Machine-learning estimates, not calculations

[ML-predicted HSE06] monoclinic HfO2, complex of B on the Hf site and C replacing an O atom (remark: shallow levels aren't counted): energy of the +5/+3 transition above the valence band top = 2.02 eV
[surrogate HSE06] 2H-MoS2, first-neighbour pair formed by the I_S substitutional defect and La occupying one Mo site: energy released by the reaction I_S(+1) + La_Mo(-1) → I_S–La_Mo(0) = 0.49 eV
[ML-estimated HSE06] bulk 2H-WSe2, Si-on-W substitution as a nearest neighbour of interstitial Li: energy gain upon Si_W(0) + Li_i(+1) → Si_W–Li_i(+1) = 0.09 eV
[surrogate HSE06] diamond, nearest-neighbour pair of Cl at a site normally held by C and F occupying one C site: stabilization energy of the pair in Cl_C(0) + F_C(-1) → Cl_C–F_C(-1) = 7.13 eV